# A fitted model's guesses (not first-principles results)

Calculations on amorphous Ga46Sb10Se44 (at.%) with ML-r²SCAN+D3 (remark: a learned potential made the glass) yield an energy of formation of -0.48 eV/atom. Calculations on amorphous Si0.84Al0.12Ti0.04O1.181N0.506 with ML-DFT (r2SCAN) (remark: a learned potential made the glass) yield an energy of formation of -2.29 eV/atom. With ML-DFT (r2SCAN), we obtain for amorphous Si52Ta27Mg21 oxynitride with 20% N (remark: a learned potential made the glass) an energy of formation of -2.50 eV/atom. Calculations on amorphous As16Sb18S66 (at.%) with ML-r²SCAN+D3 (remark: a learned potential made the glass) yield an energy of formation of -0.10 eV/atom. Calculations on amorphous Si65Al21Mg14 oxide with ML-DFT (r2SCAN) (remark: a learned potential made the glass) yield an energy of formation of -2.95 eV/atom. Calculations on amorphous (SiO2)0.825(Ta2O5)0.058(SrO)0.116 with ML-DFT (r2SCAN) (remark: a learned potential made the glass) yield an energy of formation of -2.97 eV/atom. With ML-DFT (r2SCAN), we obtain for amorphous (SiO2)0.866(Sc2O3)0.07(SrO)0.064 (remark: a learned potential made the glass) an energy of formation of -3.03 eV/atom. Calculations on amorphous Al37Si30Sc27Y6 oxide with ML-DFT (r2SCAN) (remark: a learned potential made the glass) yield an energy of formation of -3.25 eV/atom.